Output of a DFT surrogate for known or invented materials

| crystal | functional | remark | εs |
|---|---|---|---|
| Zn₂₃.₅Hf₁₈.₅Ti₃.₂O₃₀.₇N₂₄.₁ glass | ML-DFT-r2SCAN | a learned potential made the glass | 20.3 |